Machine-learning estimates for materials that may not exist (not first-principles results).

At the ML-GGA-PBEsol level, Al4O3(AsO4)2 in R32 shows a shear modulus G of 64 GPa.